{"formula": "Pt18Ni21Cu14Ga7", "sg": "C2/m, No. 12", "xc": "ML-r2SCAN meta-GGA", "elastic stiffness C66 [GPa]": 101.5}